# Surrogate-model predictions for possibly hypothetical materials

compound & space group & case & theory & κ_L (isotopically pure) [W/(m K)] \\
\hline
ScInTe3 & P21/m & at 300 K & ML-r2SCAN+rVV10 & 1.56 \\